CuGaSnS4 [#82] by ML-r²SCAN => electronic permittivity 7.1
interface of In0.125Al0.6875Ga0.1875N with AlN, pseudomorphic on Al0.0625Ga0.9375N(0001) by ML-HSE06 with spin–orbit coupling (remark: this method failed a lab check) => electron barrier from the first layer into the second 1.0 eV
Al0.39Hf0.36Si0.25O1.34N0.31 glass by ML-r²SCAN (remark: a learned potential made the glass) => static dielectric constant 12
Sr2YPaO6 [P21/c], (100) surface by ML-r²SCAN => surface energy 1.2 J/m2
BeSiSbP [#9] by ML-r²SCAN => formation energy -0.2 eV/atom
1L-SnSe2 supported on Co(10-10) by ML-r2SCAN+rVV10 => unrelaxed work of separation 4.9 J/m²
Co8Ge2As [#90] by ML-r²SCAN => bulk modulus 181 GPa
Nb5Si3 on Ge(110) by ML-r2SCAN with HSE06 band edges (remark: this method failed a lab check) => electron barrier 0.5 eV
rock-salt NaI(100) on top of scheelite-type HfGeO4(001) by ML-r2SCAN+rVV10 (remark: this method failed a lab check) => work of separation 0.4 J/m²
rock-salt HoN(100) on top of rhombohedral RbHoS2(0001) by ML-r2SCAN+rVV10 (remark: this method failed a lab check) => work of separation 0.2 J/m²
amorphous Ge17Lu11In72 by ML-r2SCAN+rVV10 (remark: a learned potential made the glass) => Young's modulus 45 GPa
a-SiO2–Ni3Ru interface by ML-r²SCAN (remark: a learned potential made the glass; this method failed a lab check) => effective work function 4.3 eV